Surrogate-model predictions

surrogate r2SCAN+rVV10 run on Pm-3m TiIr3(110) on Im-3m Li(110) finished: work of separation = 3.2 J/m²
surrogate r2SCAN+rVV10 run on interface between Pb(001) and Sr-terminated SrSnO3(010) (remark: this method failed a lab check: a work of adhesion's change between two substrates) finished: work of separation = 0.5 J/m²
surrogate r2SCAN+rVV10 run on Co(10-10) (P6_3/mmc) on top of SrZnF4(001) (I4_1/a) (remark: this method failed a lab check: work of separation) finished: work of separation = 0.9 J/m²